Rough figures, taken from calculations and perturbed at random

| formula | symmetry | case | functional | remark | migration energy (along [0 0 1]) [eV] |
|---|---|---|---|---|---|
| HfO2 | Pca21 | interstitial Au atom [-1], polar orthorhombic | approximate HSE06 | In r2SCAN a form with the displaced host atom further from the guest, or the host further rearranged, lies up to 0.1 eV below the lowest compact form | 1.21 |